{"compound": "amorphous silicon-carbon (55 at.% Si and 45 at.% C, mass density 2.430 g cm⁻³)", "method": "ML-r2SCAN+rVV10", "remark": "a learned potential made the glass", "Young's modulus [GPa]": 191}
{"compound": "amorphous SiH (atomic ratio Si:H = 55:45, mass density 2.090 g cm⁻³)", "method": "ML-r2SCAN+rVV10", "remark": "a learned potential made the glass", "Young's modulus [GPa]": 76}
{"compound": "amorphous La0.48Bi0.3Al0.12Zn0.1O1.45", "method": "ML-r2SCAN+rVV10", "remark": "a learned potential made the glass", "Young's modulus [GPa]": 63}
{"compound": "amorphous Al0.45Si0.27Hf0.28O1.78", "method": "ML-r2SCAN+rVV10", "remark": "a learned potential made the glass", "Young's modulus [GPa]": 120}
{"compound": "amorphous tungsten-zinc (60 at.% W and 40 at.% Zn)", "method": "ML-r2SCAN", "remark": "a learned potential made the glass; the modulus is about 15% above a fully relaxed glass's", "Young's modulus [GPa]": 166}
{"compound": "amorphous Ni0.61Zr0.39", "method": "ML-r2SCAN", "remark": "a learned potential made the glass; the modulus is about 15% above a fully relaxed glass's", "Young's modulus [GPa]": 99}
{"compound": "amorphous La59Al30Hf11 oxide", "method": "ML-r2SCAN+rVV10", "remark": "a learned potential made the glass", "Young's modulus [GPa]": 93}
{"compound": "amorphous Se51Si38Bi11 oxide", "method": "ML-r2SCAN+rVV10", "remark": "a learned potential made the glass", "Young's modulus [GPa]": 46}
{"compound": "amorphous zirconium hafnium oxynitride (Zr0.86Hf0.14O1.556N0.296)", "method": "ML-r2SCAN+rVV10", "remark": "a learned potential made the glass", "Young's modulus [GPa]": 147}
{"compound": "amorphous Fe0.66B0.25Nb0.06Si0.03", "method": "ML-r2SCAN", "remark": "a learned potential made the glass; the modulus is about 15% above a fully relaxed glass's", "Young's modulus [GPa]": 188}
{"compound": "amorphous Co81Si19", "method": "ML-r2SCAN", "remark": "a learned potential made the glass; the modulus is about 15% above a fully relaxed glass's", "Young's modulus [GPa]": 169}
{"compound": "amorphous Si58Al26B16 oxide", "method": "ML-r2SCAN+rVV10", "remark": "a learned potential made the glass", "Young's modulus [GPa]": 66}